Rh2MnAl (P4/mmm) / ML-r2SCAN / predicted band-gap energy (incl. SOC): 0.00 eV
CaLaPt2Ga2 (P-3m1) / ML-r2SCAN (remark: probably metallic, and in good metals electrons carry most of the heat) / minimum lattice thermal conductivity: 0.473 W m-1 K-1
Sc3Pd7Sn2 (R-3m) / ML-r2SCAN / ω_p,min: 2.86 eV
SrCaTiGe3S10 (Pmmn) / ML-r2SCAN+rVV10 / stiffness coefficient c66: 14.7 GPa